Estimates only: a machine-learned model predicted what each named method would give, and no value below is a calculation or measurement. Some random noise has been added.

Note that the surrogate r2SCAN relaxed interfacial work of separation for an interface holding 2.5 atoms/nm² of B between Al3Sc(111) and C40-type TaSi2(0001) (remark: not checked against measurements) is 2.8 J/m2.
Surrogate r2SCAN relaxed work of separation (cost per unit area of detaching the film, with the impurity on the more favourable face) for the CuAu(101)/tetragonal zirconia-type HfO2(101) interface after the addition of S at 10.0 atoms per nm² (remark: not checked against measurements): 0.1 J/m².
Question: For In(101) on rock salt-type HfC(110) with Al at a dose of 1.3e15 cm^-2 trapped beneath the film (remark: not checked against measurements), what is the interfacial work of separation (both surfaces relaxed, impurity retained by the one that binds it more strongly) in surrogate r2SCAN? Answer: 1.1 J/m².
The surrogate r2SCAN+rVV10 data give the work of separation (relaxed separated slabs minus the joined interface, per unit area, with the impurity on its preferred side) for the Co(0001)/ThO2(111) (fluorite structure) interface after the addition of F at a coverage of 1/2 ML (remark: this method failed a lab check: a work of adhesion's change between two substrates) as about 0.9 J/m².
The surrogate r2SCAN+rVV10 result for the relaxed separation energy per unit area of a layer of TiN(001) on a substrate of pseudobrookite-type Ta3N5(110) with an amount of S equivalent to 0.38 ML sandwiched between them (remark: this method failed its lab check) is 0.9 J/m2.
